Compound	Space group	Case	Theory	Remark	Result
a-Pb0.72Bi0.16Ta0.12O1.26	-	-	ML-DFT (r2SCAN)	a learned potential made the glass	ε(0) 21
monoclinic Cs16MnFe7O16	P21/c, monoclinic	-	ML-hybrid DFT (HSE06)	-	high-frequency relative permittivity 3.3
Ba2CuSi	R3m	-	ML-r2SCAN+rVV10	-	predicted electronic band gap 0.0 eV
amorphous S80Al20 oxynitride with 19% N	-	-	ML-DFT (r2SCAN)	a learned potential made the glass	predicted electronic band gap taking tail states into account 3.4 eV
(15-1)-oriented monoclinic Zn2Y2O5 surface	C2/m, monoclinic	-	ML-DFT (r2SCAN)	-	ionization energy 5.5 eV
rhombohedral KNi2Se3	R-3m, rhombohedral	-	ML-hybrid DFT (HSE06)	-	predicted electronic band gap 1.2 eV
Si0.53125Ge0.375Sn0.09375–AlP heterointerface on a (001) GaAs substrate	-	-	ML-HSE06 + SOC	this method failed a lab check	conduction band offset Ec(second layer) − Ec(first layer) -0.3 eV
CdZnTe2(001) contacted by ZrGa	-	-	ML-DFT (r2SCAN)	-	interfacial energy per unit area (γ_int) 0.2 J/m²
cubic ordered In0.75Al0.25As	P-43m, cubic	Zr replacing Al (ZrAl), growth conditions giving the lowest defect formation energy	ML-r2SCAN+rVV10 with HSE06 band edges	further charges may be stable	midgap formation energy 1.3 eV
calcium metagermanate garnet	-	Li replacing Ca (LiCa)	ML-r2SCAN with HSE06 band edges	further charges may be stable	ε(0/−1) − Ev 1.5 eV
LaLu0.75Y0.25O3–BaHf0.75Ti0.25O3 heterointerface on a (001) PbHf0.25Sn0.75O3 substrate	-	-	an ML model of a dielectric-dependent hybrid + SOC	this method failed a lab check	valence band offset Ev(first layer) − Ev(second layer) 0.5 eV
Ta6InSn	Pm-3	-	ML-DFT (r2SCAN)	-	intraband plasma frequency 3.8 eV